Machine-learning estimates, not calculations

Calculations on the nearest-neighbour pair of a single Hf vacancy and the Y_Hf substitutional defect in monoclinic HfO2 with ML-estimated HSE06 yield a reaction energy gain for Y_Hf(-1) + v_Hf(+1) → Y_Hf–v_Hf(0) of 0.67 eV.

Calculations on a F_i interstitial next to an extra, interstitial Fe atom in 4H-SiC [P63mc] with surrogate HSE06 yield a complex binding energy for total charge +1 of 1.63 eV.

With ML-predicted HSE06, we obtain for the nearest-neighbour pair of Ge occupying one Al site and N at a site normally held by O in θ-Al2O3 a binding energy, neutral complex from neutral partners of 4.38 eV.